Surrogate-model predictions for materials that may not exist (not simulated directly)

When non-crystalline SiO₂-HfO₂-P₂O₅ (37.4 mol% HfO₂ and 17 mol% P₂O₅, balance SiO₂) is calculated with ML-r2SCAN+rVV10 (remark: a learned potential made the glass), the energy of formation from the elements is -3.01 eV per atom. When a Co dopant on a Mn site in GaMnY₃S₇ (space group P6₃) is calculated with ML-HSE06 (remark: further charges may be stable), the (0/-1) CTL above the VBM is 1.87 eV.